crystalline RuW deposited on ZrO2 / ML-DFT-r2SCAN (remark: a learned potential made the glass) / unrelaxed work of separation 2.9 J/m2
HfSc deposited on SiO2 / ML-DFT-r2SCAN (remark: a learned potential made the glass) / unrelaxed work of separation 3.6 J/m2
crystalline Ta3AlN4 deposited on HfSiO4 / ML-DFT-r2SCAN (remark: a learned potential made the glass) / unrelaxed work of separation 1.4 J/m2
largely disordered CaMo deposited on ZrO2, with 4.5 O/nm² at the interface / ML-DFT-r2SCAN (remark: a learned potential made the glass) / unrelaxed work of separation 3.6 J/m2
Al3Au deposited on HfSiO4 / ML-DFT-r2SCAN (remark: a learned potential made the glass) / unrelaxed work of separation 1.3 J/m2
Cr3Mo deposited on HfSiO4 / ML-DFT-r2SCAN (remark: a learned potential made the glass) / unrelaxed work of separation 1.8 J/m2
crystalline Ru3Nb deposited on SiO2 / ML-DFT-r2SCAN (remark: a learned potential made the glass) / unrelaxed work of separation 1.5 J/m2
crystalline Hf3WC4 deposited on HfO2 / ML-DFT-r2SCAN (remark: a learned potential made the glass) / unrelaxed work of separation 2.1 J/m2
crystalline MoFe on amorphous Al2O3 with 2 O/nm² between them / ML-DFT-r2SCAN (remark: a learned potential made the glass) / unrelaxed work of separation 2.2 J/m2
crystalline Mn deposited on Al2O3 / ML-DFT-r2SCAN (remark: a learned potential made the glass) / unrelaxed work of separation 2.4 J/m2
InTc on amorphous HfO2 / ML-DFT-r2SCAN (remark: a learned potential made the glass) / unrelaxed work of separation 0.5 J/m2
FePt deposited on SiO2 / ML-DFT-r2SCAN (remark: a learned potential made the glass) / unrelaxed work of separation 0.7 J/m2
SnTa deposited on HfO2 / ML-DFT-r2SCAN (remark: a learned potential made the glass) / unrelaxed work of separation 0.5 J/m2
Sn3Zn deposited on SiO2 / ML-DFT-r2SCAN (remark: a learned potential made the glass) / unrelaxed work of separation 0.1 J/m2
largely disordered NbPt on amorphous ZrO2 with 7 O/nm² between them / ML-DFT-r2SCAN (remark: a learned potential made the glass) / unrelaxed work of separation 3.6 J/m2
Mg3Ba deposited on Al2O3, with 4.5 O/nm² at the interface / ML-DFT-r2SCAN (remark: a learned potential made the glass) / unrelaxed work of separation 2.2 J/m2
crystalline W3YN4 deposited on ZrO2 / ML-DFT-r2SCAN (remark: a learned potential made the glass) / unrelaxed work of separation 2.3 J/m2
crystalline Zr3MoN4 deposited on HfO2 / ML-DFT-r2SCAN (remark: a learned potential made the glass) / unrelaxed work of separation 2.3 J/m2
TiV deposited on SiO2 / ML-DFT-r2SCAN (remark: a learned potential made the glass) / unrelaxed work of separation 3.1 J/m2
crystalline Ti3AlC4 deposited on HfSiO4, with 4.5 O/nm² at the interface / ML-DFT-r2SCAN (remark: a learned potential made the glass) / unrelaxed work of separation 2.3 J/m2
Ga3Ir deposited on ZrO2 / ML-DFT-r2SCAN (remark: a learned potential made the glass) / unrelaxed work of separation 1.0 J/m2
crystalline PtZn deposited on HfO2 / ML-DFT-r2SCAN (remark: a learned potential made the glass) / unrelaxed work of separation 1.4 J/m2
crystalline YFe deposited on HfO2, with 7 O/nm² at the interface / ML-DFT-r2SCAN (remark: a learned potential made the glass) / unrelaxed work of separation 3.3 J/m2
Rh3Ba deposited on ZrO2 / ML-DFT-r2SCAN (remark: a learned potential made the glass) / unrelaxed work of separation 2.0 J/m2
Mo3Co deposited on Al2O3, with 2 O/nm² at the interface / ML-DFT-r2SCAN (remark: a learned potential made the glass) / unrelaxed work of separation 2.2 J/m2
W3Y deposited on ZrO2 / ML-DFT-r2SCAN (remark: a learned potential made the glass) / unrelaxed work of separation 3.6 J/m2
Os3Sc on amorphous SiO2 / ML-DFT-r2SCAN (remark: a learned potential made the glass) / unrelaxed work of separation 2.1 J/m2
Nb3Re deposited on HfSiO4 / ML-DFT-r2SCAN (remark: a learned potential made the glass) / unrelaxed work of separation 2.1 J/m2
crystalline TiWC2 deposited on SiO2 / ML-DFT-r2SCAN (remark: a learned potential made the glass) / unrelaxed work of separation 0.7 J/m2
GaCd deposited on Al2O3 / ML-DFT-r2SCAN (remark: a learned potential made the glass) / unrelaxed work of separation 0.6 J/m2
AlTl deposited on Al2O3, with 4.5 O/nm² at the interface / ML-DFT-r2SCAN (remark: a learned potential made the glass) / unrelaxed work of separation 2.4 J/m2
largely disordered Ni3Sr deposited on SiO2 / ML-DFT-r2SCAN (remark: a learned potential made the glass) / unrelaxed work of separation 2.3 J/m2